These calculated values have been blurred a little, so none is exact.

The short answer is that the approximate hybrid DFT (HSE06) binding energy (positive if they attract) (between neutral defects) for the Be(B)–C(N) center in h-boron nitride is about 0.60 eV.
If approximate hybrid DFT (HSE06) is used for the Sn(Si)–Cᵢ center in diamond cubic silicon, the resulting binding energy (positive if they attract) (between neutral defects) is about 0.3 eV.
Our approximate hybrid DFT (HSE06) estimate of the binding energy (positive if they attract) (between neutral defects) for the Hf(Zr)–V(Zr) center in monoclinic zirconia (remark: the host may rearrange around Hf_Zr–v_Zr(0); Hf_Zr–v_Zr can rearrange into a lower defect; the host may rearrange around v_Zr(0); v_Zr can rearrange into a lower defect) is 0.0 eV.
Here the binding energy (positive if they attract) (between neutral defects) for the Al(Ga)–Sn(Ga) center in monoclinic InGaZnO₄ (IGZO) (No. 10, ordered alloy phase) is given by approximate hybrid DFT (HSE06) as -0.2 eV.
